A fitted model's guesses for real and hypothetical materials (not first-principles results)

We ran ML-r2SCAN+U+rVV10 on a (101)-oriented surface of Mn2SnV3(PO4)6 in No. 14 (from the bulk band edges) and found that its ionization potential is 6.56 eV.

When a (102)-oriented surface of distorted infinite-layer CaFeO2 (from the bulk band edges) is calculated with ML-r2SCAN+U, the ionization potential is 4.58 eV.

When a (10-10)-oriented surface of lanthanum sesquiselenide in No. 169 (from the bulk band edges) is calculated with ML-HSE, the ionization potential is 5.21 eV.

When a (311)-oriented surface of cesium silver niobium telluride (Cs2AgNbTe4) in No. 70 (from the bulk band edges) is calculated with ML-r2SCAN+rVV10, the ionization potential is 4.56 eV.

When a (100)-oriented surface of In2TeSe2 in No. 12 (from the bulk band edges) is calculated with ML-HSE, the ionization potential is 5.90 eV.

We ran ML-r²SCAN on a (010)-oriented surface of Cs2KAs(CN)6 in No. 14 (from the bulk band edges) and found that its ionization potential is 6.76 eV.

We ran ML-HSE on a (210)-oriented surface of SrGa2B2O7 in No. 200 (from the bulk band edges) and found that its ionization potential is 7.97 eV.

We ran ML-r²SCAN on a (10-14)-oriented surface of calcium beryllium zinc oxide (CaBeZn8O10) in No. 166 (from the bulk band edges) and found that its ionization potential is 5.13 eV.

When a (10-10)-oriented surface of cerium silver telluride (CeAg3Te3) in No. 148 (from the bulk band edges) is calculated with ML-HSE, the ionization potential is 5.28 eV.

When a (001)-oriented surface of NaCa3InSnP4 in No. 62 (from the bulk band edges) is calculated with ML-HSE, the ionization potential is 3.07 eV.

When a (010)-oriented surface of Ta2NO7 in No. 2 (from the bulk band edges) is calculated with ML-HSE, the ionization potential is 8.76 eV.

We ran ML-r2SCAN+rVV10 on a (10-2)-oriented surface of K2Rb4Mo2WS12 in No. 10 (from the bulk band edges) and found that its ionization potential is 4.87 eV.

We ran ML-r2SCAN+rVV10 on the (110) surface of AgCdAlTeSe2 in C2221 (from the bulk band edges) and found that its ionization potential is 5.66 eV.

We ran ML-HSE on a (001)-oriented surface of hafnium trisulphide in No. 11 (from the bulk band edges) and found that its ionization potential is 6.61 eV.

We ran ML-HSE on a (111)-oriented surface of cesium hafnium hydride (Cs2HfH6) in No. 225 (from the bulk band edges) and found that its ionization potential is 5.10 eV.

When a (100)-oriented surface of Ti3O3N2 in No. 63 (from the bulk band edges) is calculated with ML-r²SCAN, the ionization potential is 5.99 eV.